Estimated by a model fitted to DFT

## hexagonal boron nitride, P-F pair (P_N–F_N)
surrogate HSE06 results
complex binding energy (Fermi level in the middle of the gap, > 0 is attractive): 0.91 eV

## monoclinic ZrO2 [P21/c], Cl on O's site next to Sb on Zr's site
ML-estimated HSE06 results
complex binding energy ((Cl_O–Sb_Zr) (q = +2) formed from Cl_O (q = +1) + Sb_Zr (q = +1), > 0 is attractive): 0.15 eV

## alpha-aluminium oxide [R3̄c], O-Ca pair (Oᵢ–Ca_Al)
ML-HSE06 results
complex binding energy (Fermi level at the conduction band minimum, > 0 is attractive): -0.12 eV

## cubic diamond (carbon), C-Sb pair (Cᵢ–Sb_C)
ML-estimated HSE06 results
remark: shallow levels aren't counted
ε(0/-1) − Ev: 4.06 eV

## aluminium nitride, diffusion of the Li_Al-Va_Al complex, q=-5
ML-predicted r²SCAN results
migration barrier: 2.05 eV

## 4H-carborundum [P6₃mc], F-F pair (F_Si–F_C)
ML-HSE06 results
remark: shallow levels aren't counted
ε(0/-1) − Ev: 2.66 eV

## ferroelectric orthorhombic hafnium dioxide, vacancy-N pair (Va_Hf–N_O)
ML-HSE06 results
remark: shallow levels aren't counted
ε(-1/-3) − Ev: 2.95 eV

## elemental silicon, Si-Ni pair (Siᵢ–Niᵢ)
surrogate HSE06 results
complex binding energy ((Niᵢ–Siᵢ) (q = 0) formed from Niᵢ (q = 0) + Siᵢ (q = 0), > 0 is attractive): 0.79 eV

## hexagonal lanthanum(III) oxide [P3̄m1], Ni-Li pair (Niᵢ–Li_La)
estimated HSE06 results
remark: shallow levels aren't counted
ε(+2/+1) − Ev: 0.91 eV

## bixbyite yttrium(III) oxide, diffusion of the Cd_Y-Va_Y complex, q=-4
estimated HSE06 results
migration barrier: 2.41 eV

## β-gallia, interstitial Te diffusion, q=+6
estimated r²SCAN results
migration barrier: 2.4 eV

## gallium mononitride, Re-Mn pair (Re_Ga–Mn_Ga)
surrogate HSE06 results
remark: shallow levels aren't counted
ε(+1/0) − Ev: 1.9 eV

## α-quartz silicon(IV) oxide, interstitial Ga diffusion, q=+1
surrogate r²SCAN results
migration barrier: 0.28 eV

## rutile tin(IV) oxide [P4₂/mnm], vacancy-Be pair (Va_O–Be_Sn)
estimated HSE06 results
complex binding energy ((Be_Sn–Va_O) (q = 0) formed from Be_Sn (q = -2) + Va_O (q = +2), > 0 is attractive): 2.87 eV

## HfZrO4 [Pc], Te on O's site next to Y on Zr's site, an ordered alloy
estimated HSE06 results
complex binding energy ((Te_O–Y_Zr) (q = -3) formed from Te_O (q = -2) + Y_Zr (q = -1), > 0 is attractive): 0.12 eV

## gallium monophosphide, complex formed by vanadium at an interstitial site and a N substitutional on P
estimated HSE06 results
complex binding energy (neutral defects, > 0 is attractive): 0.51 eV

## zinc monoselenide, Cl-Ag pair (Clᵢ–Ag_Zn)
surrogate HSE06 results
complex binding energy ((Ag_Zn–Clᵢ) (q = -2) formed from Ag_Zn (q = -1) + Clᵢ (q = -1), > 0 is attractive): -0.16 eV

## GeO2 [P3121], Bi migration by the interstitial mechanism, α-quartz, charge +1
ML-predicted HSE06 results
migration barrier: 0.75 eV

## indium gallium zinc oxide [P2/m], Ta-Sn pair (Ta_In–Sn_Zn), long-range-ordered alloy
estimated HSE06 results
complex binding energy ((Sn_Zn–Ta_In) (q = +3) formed from Sn_Zn (q = +1) + Ta_In (q = +2), > 0 is attractive): -0.55 eV

## bixbyite indium sesquioxide, interstitial Zr diffusion, q=+2
surrogate HSE06 results
migration barrier: 1.88 eV

## cubic calcium difluoride, Re-Na pair (Re_Ca–Na_Ca)
ML-predicted HSE06 results
complex binding energy ((Na_Ca–Re_Ca) (q = -1) formed from Na_Ca (q = -1) + Re_Ca (q = 0), > 0 is attractive): 0.11 eV

## germanium, Te-vacancy complex (Va_Ge–Te_Ge)
estimated HSE06 results
remark: shallow levels aren't counted
ε(-1/-2) − Ev: 0.43 eV

## magnesium monoxide, interstitial Cu diffusion, q=+2
estimated r²SCAN results
migration barrier: 0.65 eV

## 2H-WS2 [P63/mmc], C on S's site next to Ni on W's site
surrogate HSE06 results
complex binding energy ((C_S–Ni_W) (q = -2) formed from C_S (q = -1) + Ni_W (q = -1), > 0 is attractive): -0.14 eV